Surrogate-model predictions

## tetragonal CoPt(100) on top of cubic Dy2O3(110)
ML-predicted r2SCAN+rVV10 results
remark: this method failed a lab check: work of separation
work of separation (WoS): 2.17 J/m2

## fcc Pd(110) on top of orthorhombic VB(010)
ML-predicted r2SCAN+rVV10 results
work of separation (WoS): 4.68 J/m2

## β′-NbRu(101) on top of hexagonal Ti(10-10)
ML-predicted r2SCAN+rVV10 results
work of separation (WoS): 5.12 J/m2

## monoclinic TaON(111) on top of PbFCl-type CaHBr(001)
ML-predicted r2SCAN+rVV10 results
work of separation (WoS): 0.35 J/m2

## tetragonal Hf3Te2(001) on top of tetragonal Ba4As2O(001)
ML-predicted r2SCAN+rVV10 results
remark: this method failed a lab check: work of separation
work of separation (WoS): 0.5 J/m2

## tetragonal FePt(001) on top of monoclinic Cu2GeSe3(010)
ML-predicted r2SCAN+rVV10 results
remark: this method failed a lab check: work of separation
work of separation (WoS): 2.73 J/m2

## fcc Au(110) on top of hexagonal SrIn2P2(0001)
ML-predicted r2SCAN+rVV10 results
remark: this method failed a lab check: work of separation
work of separation (WoS): 2.2 J/m2

## P4/nmm BaHfN2(001) on P63/mmc SrIn2P2(0001)
ML-predicted r2SCAN+rVV10 results
work of separation (WoS): 0.72 J/m2

## Pn-3m SiC2N4(110) on P42/mnm SnO2(100)
ML-predicted r2SCAN+rVV10 results
work of separation (WoS): 0.44 J/m2

## C15 NdMg2(110) on top of bcc K(110)
ML-predicted r2SCAN+rVV10 results
work of separation (WoS): 0.63 J/m2

## cubic ZrN(100) on top of trigonal BaMg2Sb2(0001)
ML-predicted r2SCAN+rVV10 results
remark: this method failed a lab check: work of separation
work of separation (WoS): 1.04 J/m2

## kagome CoSn(0001) on top of trigonal BaMg2As2(0001)
ML-predicted r2SCAN+rVV10 results
remark: this method failed a lab check: work of separation
work of separation (WoS): 1.48 J/m2

## I4/mmm WSi2(001) on I41/amd Sn(101)
ML-predicted r2SCAN+rVV10 results
work of separation (WoS): 1.68 J/m2

## P63/mmc Dy(0001) on I4/mmm Li2CN2(101)
ML-predicted r2SCAN+rVV10 results
remark: this method failed a lab check: work of separation
work of separation (WoS): 0.84 J/m2

## Pnma Nb2C(100) on R-3m Y2C(0001)
ML-predicted r2SCAN+rVV10 results
work of separation (WoS): 2.31 J/m2

## orthorhombic VB(010) on top of orthorhombic CoGe2(111)
ML-predicted r2SCAN+rVV10 results
work of separation (WoS): 3.61 J/m2

## B2 YAg(110) on top of orthorhombic BaPd(010)
ML-predicted r2SCAN+rVV10 results
work of separation (WoS): 1.1 J/m2

## film of Ce(111) on Nb2C(01−11) (anti-CdI2 structure)
ML-predicted r2SCAN+rVV10 results
remark: this method has passed no lab check, and failed one on pairs that react
interfacial cleavage energy: 2.96 J/m2

## TiSi2(001) (Fddd) on top of tetragonal Ni2B(101)
ML-predicted r2SCAN+rVV10 results
work of separation (WoS): 3.94 J/m2

## tetragonal Sn(110) on top of hexagonal SrAg5(10-10)
ML-predicted r2SCAN+rVV10 results
work of separation (WoS): 1.61 J/m2

## cubic CrN(100) on top of ilmenite-type CaSnO3(01-12)
ML-predicted r2SCAN+rVV10 results
work of separation (WoS): 1.9 J/m2

## P4/nmm ZrSiS(001) on P63/mmc VP(10-10)
ML-predicted r2SCAN+rVV10 results
work of separation (WoS): 0.36 J/m2

## Fm-3m Co2MnAl(111) on I4/mmm Bi2O2Se(112)
ML-predicted r2SCAN+rVV10 results
remark: this method failed a lab check: work of separation
work of separation (WoS): 2.3 J/m2

## film of NiAl(110) on SiC(11−20) (4H structure)
ML-predicted r2SCAN+rVV10 results
remark: this method failed its lab check
interfacial cleavage energy: 2.38 J/m2